| compound | functional | remark | formation energy [eV/atom] |
|---|---|---|---|
| amorphous C15N33Si20H32 at 2.807 g/cm³ | ML-r²SCAN+rVV10 | a learned potential made the glass | -0.50 |
| non-crystalline Sb0.41Te0.29S0.3 | ML-r²SCAN+rVV10 | a learned potential made the glass | -0.10 |
| non-crystalline In0.62B0.38O1.5 | ML-r²SCAN+rVV10 | a learned potential made the glass | -2.09 |
| amorphous Zr85Si15 oxide | ML-r²SCAN+rVV10 | a learned potential made the glass | -3.55 |
| non-crystalline B0.6Al0.23Y0.17O1.5 | ML-r²SCAN+rVV10 | a learned potential made the glass | -2.95 |
| non-crystalline Ge0.62Zr0.38O2 | ML-r²SCAN+rVV10 | a learned potential made the glass | -2.43 |
| a-Cu0.66Fe0.19Al0.08P0.07 | ML-r2SCAN | a learned potential made the glass | 0.03 |
| amorphous In44As29Zn27 oxide | ML-r²SCAN+rVV10 | a learned potential made the glass | -1.74 |